Estimates, from a fitted model

Columns: ML-estimated energy gap [eV]; ML-estimated Debye temperature [K]; ML-estimated thermal conductivity [W m⁻¹ K⁻¹]; ML-estimated formation enthalpy [eV/atom]; ML-estimated Young's modulus [gigapascals]
TlY0.2Cr4.8Se8: 0.69, 239, 1.37, -0.74, 76
ZrZn0.017Fe0.153Se2 (space group #164): 0.53, 228, 2.37, -1.4, 62
SrZn3Te4: 1.7, 199, 1.09, -0.9, 48.1
K2Zn3B16O28: 5.9, 626, 5.6, -2.6, 132
Co4SiC4: 0.56, 589, 10.1, 0.03, 256
Li0.95Na0.05EuH3: 1.5, 446, 5.1, -0.61, 87
S0.85Se0.15: 2.4, 172, 1.64, -0.02, 16.5
Mg3Cd2In4Se11: 2.1, 192, 1.74, -0.9, 40.4
BSI: 3.4, 164, 4.44, -0.30, 20.0
Pb0.8Sr0.2Se: 0.69, 181, 0.95, -0.8, 65
copper(II) iodide (space group #166): 1.5, 131, 1.43, -0.22, 22.7
Cs2SeBr4I2 (space group #225): 1.7, 116, 0.425, -1.0, 16.7
Si0.34Ge0.66: 1.0, 428, 53, -0.04, 134
Rb4TbFe4B3Se15: 1.2, 172, 1.00, -0.8, 27.5
Ge3As2: 0.78, 298, 6.7, -0.05, 87
Cu0.45Ag0.5In0.6Tb0.4Te2: 0.8, 173, 0.65, -0.61, 45.2
BaIn4AgB3S12: 2.5, 229, 0.81, -0.79, 43.3
Ag2NiSnSe4 (space group #82): 0.8, 166, 0.58, -0.28, 38.1
O20Na12.6K1.4N2: 3.4, 373, 1.59, -1.2, 43.1
P3Se6Si: 2.1, 178, 1.49, -0.23, 26.3
Ba1.88Sr0.12MgMoO6: 2.7, 466, 3.84, -2.9, 202
La4NiPb2C2Se15: 1.2, 184, 0.64, -1.0, 44.5
TePbO4: 3.2, 274, 2.03, -1.2, 88
Cs2Rb4CdSe2I16: 1.5, 100, 0.275, -0.9, 13.0
Mn0.828Ge0.092La2S4: 2.2, 273, 1.40, -2.1, 77
Ag2Cu2GeS4: 1.7, 248, 0.475, -0.31, 59
KLiV2O6: 2.9, 331, 2.00, -2.4, 41.6
Rb2AgAs0.25Sb0.75S4: 2.1, 170, 0.54, -0.74, 22.2
CsBa3Al7Te12Se2: 2.4, 168, 0.73, -1.1, 34.0
Ag7CsSe4: 0.60, 149, 0.208, -0.33, 34.3
Mg0.95Be0.05Si: 1.0, 509, 9.2, -0.13, 96
Te0.41PbSe0.59: 0.24, 169, 1.33, -0.43, 64